amorphous Si<sub>22</sub>Ga<sub>4</sub>Se<sub>60</sub>Te<sub>14</sub> was studied in ML-r²SCAN+D3 (remark: a learned potential made the glass), where its predicted band gap excluding tail states equals 1.70 eV.
Within ML-r²SCAN+rVV10 with HSE06 band edges, a Ta<sub>W</sub> center in hexagonal tungsten sulfoselenide (space group No. 187) (in the growth regime where the defect forms most readily) (remark: further charges may be stable) is found to have a formation energy (E<sub>F</sub> = E<sub>g</sub>/2) of -0.41 eV.
Within ML-r2SCAN meta-GGA, tetragonal Sc<sub>5</sub>V<sub>3</sub>Ga<sub>4</sub>Fe<sub>5</sub>Cu (space group No. 123) is found to have a modulus of elasticity in shear of 50 GPa.
Li3FeV4O12 (space group P1) was studied in ML-r²SCAN+U, where its electron effective mass equals 9.6 m₀.
the (311) cubic NbFe<sub>2</sub> surface (space group No. 227) was studied in ML-r²SCAN+rVV10, where its vacuum work function equals 4.22 eV.
B2 YPd was studied in ML-r2SCAN meta-GGA, where its free-carrier plasma frequency equals 6.51 eV.
Within ML-r2SCAN meta-GGA, Zr3Sn on amorphous SiO2 (remark: a learned potential made the glass) is found to have a work of separation W<sub>sep</sub> without relaxation of 1.30 J/m2.
Within ML-r2SCAN meta-GGA, the (11-20) rhombohedral Pb<sub>2</sub>HfGeO<sub>6</sub> surface (space group No. 160) is found to have an IP of 6.06 eV.
Ag2Ir3O8 (space group C2/m) was studied in ML-r²SCAN+rVV10, where its modulus of elasticity in shear equals 30.2 GPa.
The (10-10) surface of Ni3InP (space group P63/mmc) was studied in ML-r2SCAN meta-GGA, where its adsorption energy E<sub>ads</sub> of H at the r2SCAN level equals -0.52 eV.
a La<sub>3</sub>Ta gate electrode on amorphous Al<sub>2</sub>O<sub>3</sub> was studied in ML-r2SCAN meta-GGA (remark: a learned potential made the glass), where its work of separation W<sub>sep</sub> without relaxation equals 3.13 J/m2.
tetragonal BaDy<sub>2</sub>Si<sub>2</sub> (space group No. 127) was studied in ML-r2SCAN meta-GGA, where its compression modulus equals 58 GPa.
amorphous Co<sub>60</sub>Ni<sub>25</sub>Ti<sub>15</sub> was studied in ML-r2SCAN meta-GGA (remark: a learned potential made the glass; the modulus is about 15% above a fully relaxed glass's), where its modulus of elasticity equals 148 GPa.
rhombohedral Mo<sub>6</sub>MnGa (space group No. 166) was studied in ML-r2SCAN meta-GGA, where its compression modulus equals 220 GPa.
hexagonal FrPaNb<sub>2</sub>Te<sub>3</sub>S (space group No. 187) was studied in ML-HSE06 hybrid DFT, where its predicted bandgap equals 0.13 eV.
Interstitial H in YSc3O6 (space group P21/m) was studied in an ML model of the study of a defect (r²SCAN, against HSE06's band edges) (remark: further charges may be stable), where its defect formation energy at mid-gap under the most favorable growth conditions equals 0.54 eV.
In4S3 (space group Pnnm) was studied in ML-r²SCAN and r²SCAN+rVV10, where its high-frequency relative permittivity equals 10.2.
Within ML-r2SCAN meta-GGA, the (10-12) trigonal NiTiF<sub>6</sub> surface (space group No. 162) (from the bulk band edges) is found to have an IP of 9.37 eV.
Within ML-r²SCAN with HSE06's shift, amorphous 87Al<sub>2</sub>O<sub>3</sub>-13B<sub>2</sub>O<sub>3</sub> (mol%) (remark: a learned potential made the glass; this method failed a lab check) is found to have a predicted E<sub>g</sub> (Tauc) of 5.78 eV.
rhombohedral TiMnO<sub>3</sub> (space group No. 148) (evaluated at temperature T = 300 K) was studied in ML-r²SCAN+U, where its κ<sub>L</sub> (isotopically pure) equals 7.9 W/m-K.
Within ML-r2SCAN meta-GGA, monoclinic Cs<sub>2</sub>K<sub>3</sub>H<sub>5</sub> (space group No. 12) is found to have a hole eff. mass of 1.82 m₀.
amorphous Hf<sub>0.73</sub>Sr<sub>0.27</sub>O<sub>0.692</sub>N<sub>0.692</sub> was studied in ML-r²SCAN with HSE06's shift (remark: a learned potential made the glass; this method failed a lab check), where its predicted E<sub>g</sub> (Tauc) equals 3.22 eV.
BaCoMgGe2 (space group I-4m2) was studied in ML-r2SCAN meta-GGA, where its free-carrier plasma frequency equals 1.92 eV.
amorphous 33.3In<sub>2</sub>O<sub>3</sub>-26.7SnO<sub>2</sub>-24SiO<sub>2</sub>-16GeO<sub>2</sub> (mol%) was studied in ML-r²SCAN+rVV10 (remark: a learned potential made the glass), where its density ρ equals 5.73 g/cm^3.
Within ML-r²SCAN+rVV10, amorphous Ge<sub>37</sub>Si<sub>18</sub>Te<sub>45</sub> (remark: a learned potential made the glass) is found to have an energy of formation of 0.09 eV atom⁻¹.
monoclinic Sc<sub>3</sub>GeSi<sub>3</sub> (space group No. 12) was studied in ML-r2SCAN meta-GGA, where its free-carrier plasma frequency equals 2.73 eV.
Within ML-r²SCAN with HSE06 band edges, a Mg<sub>Ba</sub> center in orthorhombic BaCa<sub>3</sub>Ge<sub>2</sub> (space group No. 26) (remark: further charges may be stable) is found to have an ε(0/-1) − E<sub>v</sub> of 0.78 eV.
Within ML-r²SCAN+rVV10, amorphous Si55Al35Ca10 oxynitride with 10% N (remark: a learned potential made the glass) is found to have an energy of formation of -2.87 eV atom⁻¹.
Within ML-r2SCAN meta-GGA, a neutral Co vacancy in CoOF (space group P4/nmm) (Co-rich) is found to have a defect formation enthalpy ΔH<sub>f</sub> of 4.79 eV.
Within ML-DFT (PBEsol), monoclinic Ta<sub>8</sub>Si (space group No. 12) is found to have an E<sub>form</sub> of -0.12 eV atom⁻¹.
Within ML-r²SCAN+rVV10, Ag2TaXeF11 (space group P1) is found to have a hole eff. mass of 3.8 m₀.
Within ML-r2SCAN meta-GGA, monoclinic SrCuGaSe<sub>3</sub> (space group No. 11) is found to have a hole eff. mass of 0.91 m₀.